Approximate values from a learned model for possibly hypothetical materials (not calculations).

When trigonal Cs₂GeLaS₈Y [P3] is calculated with ML-HSE06 hybrid DFT, the estimated minimum direct band gap with spin-orbit coupling is 3.0 eV. We ran ML-DD-r2SCANH with spin-orbit coupling on Rb2CaAg2Br6 [P63/mcm] and found that its energy by which the lowest direct gap exceeds the band gap with the DD-r2SCANH functional is 0.00 eV. We ran ML-r2SCAN meta-GGA on monoclinic Al₆B₄In₄Mn₃W₃ [Pm] and found that its net magnetic moment μ is 0.00 μB/atom. We ran ML-r2SCAN meta-GGA on orthorhombic Ca-Mg-Al compound CaMg₆Al₁₂ [F222] and found that its plasma frequency along the direction where it is lowest is 4.9 eV.